Estimates, from a fitted model

Columns: ML-estimated Debye temperature [K]; ML-estimated heat of formation [eV atom⁻¹]
V0.5Au0.5: 283 -0.07
Nb0.85V0.15: 273 -0.02
NCoSi: 723 -0.61
Tb2Re3Si5: 357 -0.64
HoCoAg3SbP11: 386 -0.33
P13Ce: 349 -0.32
NaZnSeO4F: 368 -1.62
Ga0.3Re3Ge6.7: 430 -0.05
Cu21Si2Ga6: 328 -0.11
Sr3B2W3S12: 260 -1.19
SrIn2Ru2: 223 -0.16
Ga3IrTa10: 294 -0.27
Cr1.6Fe0.4As: 356 -0.24
Ir0.9Nd0.42Ce0.42Se: 220 -1.26
LuMo6Ge6: 462 -0.31
I4/mmm ScAs2Rh2C: 318 -0.59
Er9Si10S27: 270 -1.54
Pr2Mn3Cu9Bi7: 192 -0.21
NdSi2Ag4Te6: 171 -0.44
BaHgSiS4: 208 -1.22
Ru2.7Rh0.3Ge: 365 -0.16
Mg0.8Zn0.2SiN2: 832 -1.33
Al14Ga3Ni27: 448 -0.53
NbGa0.9Cd0.1Ni2: 248 -0.35
O5Ga3: 560 -2.24
Sr2Mn3P2O2: 309 -1.68
Im-3m TmTaTiFeZr: 253 -0.13
YPtLi: 208 -0.84
ZrTi2: 305 -0.04
LaNi2GeAs: 326 -0.82
LaBiPO: 216 -1.89
Nd(MnSb)2: 231 -0.61